Machine-learning estimates, not calculations

1. diamond-cubic Ge in Fd-3m, Ba on Ge's site next to interstitial F: ML-hybrid DFT (HSE06) binding energy (positive if they attract) (between neutral defects) 1.44 eV
2. 4H-SiC in P6_3mc, hexagonal, Ti_Si–Na_i complex: ML-hybrid DFT (HSE06) binding energy (positive if they attract) (Ti_Si(-1) + Na_i(+1) → Ti_Si–Na_i(0)) 0.93 eV
3. molybdenite (MoS2) in P6_3/mmc, hexagonal, Ba_Mo–Se_S complex: ML-hybrid DFT (HSE06) binding energy (positive if they attract) (Ba_Mo(-2) + Se_S(0) → Ba_Mo–Se_S(-2)) -0.09 eV
4. monoclinic Ga2O3, Li_Ga–Mo_Ga complex: ML-hybrid DFT (HSE06) binding energy (positive if they attract) (Li_Ga(-2) + Mo_Ga(+1) → Li_Ga–Mo_Ga(-1)) 1.05 eV
5. HfO2 in Pca21, La on Hf's site next to interstitial Cu: ML-hybrid DFT (HSE06) binding energy (positive if they attract) (between neutral defects) 4.8 eV
6. diamond cubic Si in Fd-3m, cubic, Sn_Si–Mn_i complex: ML-predicted hybrid DFT (HSE06) binding energy (positive if they attract) (Fermi level at the valence band's top) 0.1 eV
7. alpha-Al2O3 in R-3c, rhombohedral, Cu_Al–S_O complex: ML-predicted hybrid DFT (HSE06) binding energy (positive if they attract) (between neutral defects) 2.11 eV
8. hexagonal GaN, S_N–V_Ga complex: surrogate hybrid DFT (HSE06) binding energy (positive if they attract) (S_N(+1) + v_Ga(-2) → S_N–v_Ga(-1)) 2.58 eV
9. BN in F-43m, C on N's site next to Cd on B's site: ML-predicted hybrid DFT (HSE06) binding energy (positive if they attract) (C_N(-1) + Cd_B(-1) → C_N–Cd_B(-2)) -1.44 eV
10. rhombohedral perovskite LaAlO3, Li_Al–La_i complex: surrogate hybrid DFT (HSE06) binding energy (positive if they attract) (Li_Al(0) + La_i(+3) → Li_Al–La_i(+3)) 1.25 eV
11. β-Si3N4 in P63/m, B on Si's site next to Zr on Si's site: ML-hybrid DFT (HSE06) binding energy (positive if they attract) (B_Si(-1) + Zr_Si(-1) → B_Si–Zr_Si(-2)) -0.11 eV
12. C-type Y2O3, defect pair of a sodium interstitial and a vanadium interstitial: estimated hybrid DFT (HSE06) binding energy (positive if they attract) (between neutral defects) 0.73 eV
13. 2H-WSe2, O_Se–Si_W complex: ML-estimated hybrid DFT (HSE06) binding energy (positive if they attract) (between neutral defects) 0.15 eV
14. cubic GaAs, Si_As–Zr_Ga complex: surrogate hybrid DFT (HSE06) binding energy (positive if they attract) (Fermi level at the valence band's top) 0.4 eV
15. w-AlN, Re_Al–Ti_Al complex: surrogate hybrid DFT (HSE06) binding energy (positive if they attract) (between neutral defects) 0.6 eV
16. wurtzite ZnO in P63mc, Mg on Zn's site next to N on O's site: estimated hybrid DFT (HSE06) binding energy (positive if they attract) (Mg_Zn(0) + N_O(0) → Mg_Zn–N_O(0)) 0.01 eV
17. cuprite Cu2O, Mo_Cu–Li_i complex: surrogate hybrid DFT (HSE06) binding energy (positive if they attract) (Mo_Cu(0) + Li_i(0) → Mo_Cu–Li_i(0)) 0.33 eV
18. C in Fd-3m, In on C's site next to Pd on C's site: ML-estimated hybrid DFT (HSE06) binding energy (positive if they attract) (Fermi level at the valence band's top) 3.99 eV
19. Si2N2O in Cmc21, Ga on Si's site next to N on O's site: estimated hybrid DFT (HSE06) binding energy (positive if they attract) (Ga_Si(-1) + N_O(-1) → Ga_Si–N_O(-2)) -1.23 eV
20. zinc-blende SiGe, F_Ge–Na_i complex, ordered arrangement of the alloy atoms: surrogate hybrid DFT (HSE06) binding energy (positive if they attract) (Fermi level at the valence band's top) -0.01 eV
21. bixbyite In2O3 in Ia-3, cubic, Ca_In–Ga_In complex: ML-hybrid DFT (HSE06) binding energy (positive if they attract) (Ca_In(+1) + Ga_In(0) → Ca_In–Ga_In(+1)) 0.43 eV
22. hexagonal La2O3 in P-3m1, trigonal, Re_La–Y_La complex: ML-estimated hybrid DFT (HSE06) binding energy (positive if they attract) (between neutral defects) 0.17 eV
23. baddeleyite (ZrO2), C_Zr–Si_Zr complex: ML-estimated hybrid DFT (HSE06) binding energy (positive if they attract) (C_Zr(+1) + Si_Zr(0) → C_Zr–Si_Zr(+1)) 1.21 eV
24. InGaZnO4 in P2/m, monoclinic, Li_In–Na_Ga complex, ordered arrangement of the alloy atoms: surrogate hybrid DFT (HSE06) binding energy (positive if they attract) (between neutral defects) 1.49 eV